glassy Sn0.71Ge0.19In0.1O1.95 / ML-r2SCAN with HSE06's shift (remark: a learned potential made the glass; this method failed a lab check) / estimated Tauc gap: 2.36 eV
Ir2P/InP(001) metal-semiconductor junction / ML-r2SCAN with HSE06 band edges (remark: this method failed a lab check) / electron Schottky barrier: 0.34 eV
t-HfO2(001) on an Y2S3(10-1) substrate / ML-r2SCAN+rVV10 with HSE06 band edges / valence band step from Y2S3 to HfO2: -2.89 eV
cubic AlOsFe2 (space group No. 216) / ML-r²SCAN / shear modulus G: 73 GPa
orthorhombic AuNiSb6 (space group No. 65) / ML-HSE / estimated E_g: 0.00 eV
hexagonal Co24Sr3BaP14 (space group No. 174) / ML-r²SCAN / plasma frequency ω_p: 1.29 eV
tetragonal TiSr2Ba2O9 (space group No. 113), v_O migration, ion charge: -2, path: the easiest / ML-HSE06 on a learned potential's paths / diffusion barrier: 0.81 eV
K3PtS (space group P21/m) / ML-HSE / estimated E_g: 0.00 eV
Zn2SiO4(11-20) on top of CdBr2(0001) / ML-r2SCAN+rVV10 (remark: this method failed a lab check) / work per unit area to separate the interface into two free surfaces: 0.25 J/m²
triclinic ZnSmSr6PO11 (space group No. 2), (1 0 0) face, from the bulk band edges / ML-HSE (remark: 4f levels left out) / ionization energy: 4.69 eV
Hf on amorphous SiO2 / ML-r²SCAN (remark: a learned potential made the glass; this method failed a lab check) / EWF: 3.71 eV
monoclinic RhAs2 (space group No. 9) / ML-HSE / estimated E_g: 0.69 eV
monoclinic K2B6O9F2 (space group No. 9) / an ML model of an optimally tuned hybrid / estimated E_g: 10.27 eV
orthorhombic ZrCaS3 (space group No. 62), Zr-site Ni (NiZr), in the growth that favours it most / ML-r2SCAN with HSE06 band edges (remark: further charges may be stable) / E_form (E_F at midgap): 1.56 eV
tetragonal MgSr4O5 (space group No. 87), neutral missing O atom (VO), O-rich / ML-r²SCAN / E_form: 6.58 eV
monoclinic Al2MnI2Cl6 (space group No. 12) / ML-r2SCAN+U+rVV10 / estimated E_g: 3.86 eV
Tl3Pt on amorphous SiO2 / ML-r²SCAN (remark: a learned potential made the glass) / unrelaxed interfacial separation energy per unit area: 0.12 J/m²
hexagonal Sc3Hg5S12 (space group No. 189), neutral missing S atom (VS), S-rich / ML-r²SCAN / E_form: -0.29 eV
ZnIn6Sb2 (space group P-62m) / ML-r2SCAN+rVV10 / estimated E_g: 0.00 eV
tetragonal Na2Ba2SeSF2 (space group No. 99) / ML-HSE / high-frequency dielectric constant ε_∞: 3.51
hexagonal Ta7YO19 (space group No. 188), Ta-site W (WTa) / ML-DD-RSH-CAM (remark: further charges may be stable) / (0/-) level relative to the valence band maximum: 4.42 eV
glassy Si0.4Ga0.34In0.26O1.7 / ML-r²SCAN (remark: a learned potential made the glass) / dielectric constant κ (static): 8.8
PbTiO3/Ba0.5Pb0.5TiO3 on LaAl0.75Sc0.25O3(001) / an ML model of a dielectric-dependent hybrid + SOC (remark: this method failed a lab check) / valence band step from Ba0.5Pb0.5TiO3 to PbTiO3: 0.15 eV
C2/m AlWO4(20-1) on Fd-3m Si(100) / ML-r2SCAN+rVV10 with HSE06 band edges / valence band step from Si to AlWO4: -1.42 eV
rhombohedral NbLiO3 (space group No. 161) / ML-r²SCAN / mean linear CTE at 300 K: 13.0 10⁻⁶/K
tetragonal W5SrSi3 (space group No. 139), (1 0 2) face / ML-RPBE / O adsorption energy (RPBE): -1.83 eV
orthorhombic Lu2PbS4 (space group No. 62) / ML-r2SCAN+rVV10, without spin-orbit coupling, over all directions / effective mass of electrons: 0.90 m_e
rhombohedral SrGeH6 (space group No. 166) / ML-r²SCAN / effective mass (holes): 0.67 m_e
C22H16N2O8 (space group P-1) / ML-r²SCAN / shear modulus G: 6.3 GPa
monoclinic Si5F12 (space group No. 14) / ML-HSE / high-frequency dielectric constant ε_∞: 2.20
YCu2 on InAlAs2(001) / ML-r2SCAN with HSE06 band edges (remark: this method failed a lab check) / electron Schottky barrier: 0.21 eV
SrSn2As2(0001)/Ca3VN3(010) stack / ML-r2SCAN+rVV10 with HSE06 band edges (remark: this method failed a lab check) / electron Schottky barrier: 1.17 eV